Estimates, from a fitted model

For each compound: ML-estimated highest phonon frequency [cm⁻¹]; ML-estimated shear modulus [GPa]
IP | 406 7.9
Rb2NaAlH6 | 1391 19.2
Sr3HfSi2S9 | 591 23.0
Zn(BiO2)2 | 628 28.2
Ga0.31In0.69As | 246 32.6
Ca2CuMoO6 | 816 56
Sr2Al2O5 [Ima2] | 844 64
SnTe4Ir | 193 24.9
Ca3.4Lu0.6Bi3 | 194 23.6
In0.7Ga0.3P | 352 38.5
Cs2NaFe0.97Cr0.03F6 | 509 19.8
Co2Os3O8 | 709 69
LaInSi2 | 349 33.8
ZnCl | 319 9.2
I6Br4O2 [P21/c] | 586 5.9
SrZr(GeO3)3 [P-6c2] | 913 42.8
MgP2O6 | 1255 52
Cs2C2Au | 1752 10.0
Li2Mo2O7 | 974 24.0
Na6V4Cd4O17 | 874 27.4
CrNiTe4 | 245 26.4
MnAsSe3 | 292 17.8
Cs2Ge2PtBr12 | 279 6.1
LaIn12Ru7W | 260 58